Q: What does ML-r²SCAN+U give for O4TaTi (I41md, No. 109)?
A: The orientation-averaged linear expansion coefficient α(300 K) is 3.5 ppm/K.

Task: estimate the ML-r²SCAN, quasi-harmonic to first order result for nickel(II) telluride (P213, No. 198).
Answer: average linear CTE at 300 K (r2SCAN) 14.9 ppm/K

Q: What does ML-r²SCAN, quasi-harmonic to first order give for EuK2MoNbO8 (Ibca, No. 73)?
A: The average linear CTE at 300 K (r2SCAN) is 10.9 ppm/K.

Task: estimate the ML-r²SCAN, quasi-harmonic to first order result for AsLa8PSe2Si2Te2 (Pmmn, No. 59).
Answer: average linear CTE at 300 K (r2SCAN) 10.0 ppm/K

Q: What does ML-r²SCAN+U give for Ge3Mg2O8 (C2/m, No. 12)?
A: The orientation-averaged linear expansion coefficient α(300 K) is 6.6 ppm/K.

Q: What does ML-r²SCAN, quasi-harmonic to first order give for Al8Mo2Si (C2/m, No. 12)?
A: The average linear CTE at 300 K (r2SCAN) is 10.0 ppm/K.

Task: estimate the ML-r²SCAN result for caesium carbonate (Pc, No. 7).
Answer: orientation-averaged linear expansion coefficient α(300 K) 26.6 ppm/K

Q: What does ML-r²SCAN+rVV10, quasi-harmonic to first order give for ordered AlSb0.125As0.875 (P63/mmc, No. 194)?
A: The average linear CTE at 300 K (r2SCAN) is 4.6 ppm/K.

Task: estimate the ML-r²SCAN, quasi-harmonic to first order result for KV5Te8 (C2/m).
Answer: average linear CTE at 300 K (r2SCAN) 18.1 ppm/K

Q: What does ML-r²SCAN, quasi-harmonic to first order give for Al4Bi5InTi6 (P-42m, No. 111)?
A: The average linear CTE at 300 K (r2SCAN) is 11.6 ppm/K.

Task: estimate the ML-r²SCAN result for F6MoY (R-3, No. 148).
Answer: orientation-averaged linear expansion coefficient α(300 K) 20.5 ppm/K

Q: What does ML-r²SCAN give for MnGe3 (Pm-3m)?
A: The orientation-averaged linear expansion coefficient α(300 K) is 21.7 ppm/K.

Q: What does ML-r²SCAN, quasi-harmonic to first order give for Rh4NbPt5 (R-3m)?
A: The average linear CTE at 300 K (r2SCAN) is 9.0 ppm/K.

Q: What does ML-r²SCAN give for CInTi3 (Pm-3m, No. 221)?
A: The orientation-averaged linear expansion coefficient α(300 K) is 6.5 ppm/K.

Task: estimate the ML-r²SCAN result for Hf2Pt (I4/mcm, No. 140).
Answer: orientation-averaged linear expansion coefficient α(300 K) 8.5 ppm/K

Task: estimate the ML-r²SCAN, quasi-harmonic to first order result for C14Hf18Ta2Te5V (P2/m, No. 10).
Answer: average linear CTE at 300 K (r2SCAN) 6.6 ppm/K